Rough figures, taken from calculations and perturbed at random

approximate HSE predicts that tantalum substituting for tin neighboring a hydrogen interstitial defect (Ta_Sn–Hᵢ) in rutile tin dioxide has a pair binding energy (positive = bound) for EF at midgap of -0.61 eV.
approximate HSE gives a substitutional beryllium atom neighboring a substitutional nitrogen atom (Be_C–N_C) in cubic diamond (carbon) a pair binding energy (positive = bound) for (Be_C–N_C)′ formed from Be_C′′ + N_C• of 4.17 eV.
approximate HSE gives Sc on Hf's site next to Sc on Hf's site in monoclinic HfO2 (P21/c) a pair binding energy (positive = bound) for (Sc_Hf–Sc_Hf)′′ formed from Sc_Hf′ + Sc_Hf′ of -0.11 eV.
approximate HSE gives Al on Sc's site next to Al on Sc's site in cubic Sc2O3 (Ia-3) a pair binding energy (positive = bound) for EF at the CBM of -0.08 eV.
approximate HSE predicts that aluminum substituting for lanthanum neighboring an oxygen vacancy (Al_La–V_O) in hexagonal lanthanum oxide has a pair binding energy (positive = bound) for neutral defects of 0.38 eV.
approximate HSE predicts that magnesium substituting for gallium neighboring oxygen substituting for nitrogen (Mg_Ga–O_N) in hexagonal gallium nitride has a pair binding energy (positive = bound) for neutral defects of 3.91 eV.
approximate HSE predicts that a substitutional phosphorus atom neighboring an oxygen interstitial defect (P_Ge–Oᵢ) in germanium-I has a pair binding energy (positive = bound) for EF at the CBM of 0.43 eV.
approximate HSE gives niobium substituting for molybdenum neighboring phosphorus substituting for sulfur (Nb_Mo–P_S) in 2H-molybdenum disulfide (P6₃/mmc) a pair binding energy (positive = bound) for (Nb_Mo–P_S)× formed from Nb_Mo′ + P_S′ + 2 h⁺ of -0.1 eV.
approximate HSE gives Mg on Si's site next to Ti on Si's site in beta-Si3N4 (P63/m) (remark: the host may rearrange around Mg_Si–Ti_Si(+1)) a pair binding energy (positive = bound) for EF at the VBM of 0.76 eV.
approximate HSE gives Ti on In's site next to a vacancy of O in bixbyite In2O3 (Ia-3) a pair binding energy (positive = bound) for neutral defects of -0.58 eV.
approximate HSE predicts that indium substituting for zinc neighboring a zinc vacancy (In_Zn–V_Zn) in wurtzite zinc oxide (P6₃mc) has a pair binding energy (positive = bound) for (In_Zn–V_Zn)′ formed from In_Zn• + V_Zn′′ of 0.96 eV.
approximate HSE gives a hydrogen interstitial defect neighboring a hydrogen interstitial defect (Hᵢ–Hᵢ) in sphalerite zinc selenide a pair binding energy (positive = bound) for (Hᵢ–Hᵢ)•• formed from Hᵢ• + Hᵢ• of -0.69 eV.
approximate HSE gives zinc substituting for aluminum neighboring a hydrogen interstitial defect (Zn_Al–Hᵢ) in wurtzite aluminum nitride (P6₃mc) a pair binding energy (positive = bound) for neutral defects of 4.23 eV.
approximate HSE predicts that N on O's site next to a vacancy of O in ZrSiO4 (I41/amd) has a pair binding energy (positive = bound) for (N_O–V_O)•• formed from N_O× + V_O•• of 0.74 eV.
approximate HSE predicts that Ga on Si's site next to In on Si's site in diamond cubic Si (Fd-3m) has a pair binding energy (positive = bound) for (Ga_Si–In_Si)× formed from Ga_Si′ + In_Si× + h⁺ of 1.08 eV.
approximate HSE gives aluminum substituting for yttrium neighboring an yttrium vacancy (Al_Y–V_Y) in bixbyite yttrium oxide a pair binding energy (positive = bound) for (Al_Y–V_Y)′′′ formed from Al_Y× + V_Y′′′ of 0.43 eV.
approximate HSE predicts that tellurium substituting for phosphorus neighboring a phosphorus vacancy (Te_P–V_P) in zinc-blende gallium phosphide (F4̄3m) (remark: Te_P–v_P can rearrange into a lower defect; v_P can rearrange into a lower defect) has a pair binding energy (positive = bound) for neutral defects of 1.99 eV.
approximate HSE predicts that niobium substituting for titanium neighboring a titanium vacancy (Nb_Ti–V_Ti) in anatase titanium dioxide (I4₁/amd) (remark: the host may rearrange around v_Ti(0)) has a pair binding energy (positive = bound) for EF at midgap of 0.45 eV.
approximate HSE predicts that nitrogen substituting for oxygen neighboring scandium substituting for zirconium (N_O–Sc_Zr) in monoclinic zirconia (remark: N_O–Sc_Zr(+4) may not be converged) has a pair binding energy (positive = bound) for (N_O–Sc_Zr)•••• formed from N_O••••• + Sc_Zr′ of 1.76 eV.
approximate HSE predicts that fluorine substituting for oxygen neighboring germanium substituting for aluminum (F_O–Ge_Al) in α-alumina (R3̄c) (remark: some electrons of F_O–Ge_Al(-3) may be the host's own) has a pair binding energy (positive = bound) for (F_O–Ge_Al)′′′ formed from F_O′ + Ge_Al′′ of 2.53 eV.
approximate HSE predicts that indium substituting for gallium neighboring titanium substituting for gallium (In_Ga–Ti_Ga) in beta-gallium oxide has a pair binding energy (positive = bound) for (In_Ga–Ti_Ga)× formed from In_Ga× + Ti_Ga× of 0.08 eV.
approximate HSE predicts that lithium substituting for magnesium neighboring a magnesium vacancy (Li_Mg–V_Mg) in magnesium oxide (Fm3̄m) (remark: the host may rearrange around Li_Mg–v_Mg(+1)) has a pair binding energy (positive = bound) for (Li_Mg–V_Mg)• formed from Li_Mg× + V_Mg• of 0.86 eV.
approximate HSE predicts that boron substituting for silicon neighboring tin substituting for silicon (B_Si–Sn_Si) in low quartz (silica) (remark: the host may rearrange around B_Si–Sn_Si(-3); B_Si–Sn_Si(-3) may not be converged) has a pair binding energy (positive = bound) for (B_Si–Sn_Si)′′′ formed from B_Si′ + Sn_Si′ + e⁻ of 0.37 eV.
approximate HSE predicts that a sulfur vacancy neighboring a sulfur vacancy (V_S–V_S) in cubic zinc sulfide has a pair binding energy (positive = bound) for (V_S–V_S)•••• formed from V_S•• + V_S•• of -1.94 eV.